Source of all values: a machine-learned model estimating the named method's output, not calculations or measurements. Some random noise has been added.

Going by ML-estimated r2SCAN, the work of separation after relaxation for an overlayer of Zn(0001) on TiO2(110) (rutile structure) with 6.5 atoms/nm² of B at the buried interface (remark: not checked against measurements) should be 0.46 J/m².
Density functional theory with ML-estimated r2SCAN puts the separation energy per unit area (after relaxation, impurity kept on the side that minimizes the energy) for rock salt-type VN(001) covered first with C at 1.00 monolayer coverage and then with Ag(111) (remark: not checked against measurements) at 0.2 J/m².
Based on ML-estimated r2SCAN, the work of separation after relaxation for a film of Sb(0001) on tugarinovite-type MoO2(010) with F impurities at 4.7e14 cm⁻² at the interface (remark: not checked against measurements) is estimated at about 0.05 J/m².
For MgB-ended MgB2(10-14) (aluminium diboride structure) coated with Bi(0001), with N impurities at 7.8e14 cm⁻² at the boundary (remark: not checked against measurements), ML-estimated r2SCAN gives the relaxed separation work (lower of the values for leaving the impurity on the film or on the substrate) as 0.49 J/m2.
If you need the interfacial work of separation (both surfaces relaxed, impurity retained by the one that binds it more strongly) for W(110) on ThO2(111) (fluorite structure) with an amount of H equivalent to 0.20 ML where the two meet (remark: not checked against measurements), ML-estimated r2SCAN gives about 0.73 J/m².
System: CaF2(111) (fluorite structure) covered first with Cl at 5.6 atoms per nm² and then with Ag(001) (remark: this method failed a lab check: a work of adhesion's change between two substrates); functional: ML-estimated r2SCAN+rVV10; relaxed film-substrate work of separation: 0.4 J/m2.
The value we adopt for the ML-estimated r2SCAN+rVV10 relaxed work of separation (impurity left on the energetically preferred surface) of the TiAl(101)/Al-ended V2AlC(0001) (211 MAX structure) stack with 11.9 atoms/nm² of F between the layers (remark: this method has passed no lab check, and failed one on pairs that react) is 0.8 J/m².
The ML-estimated r2SCAN+rVV10 relaxed work of separation for the Au(001)/rutile-type IrO2(110) interface with 6.3 atoms of N per square nanometre (remark: this method has passed no lab check, and failed one on pairs that react) is 1.5 J/m².
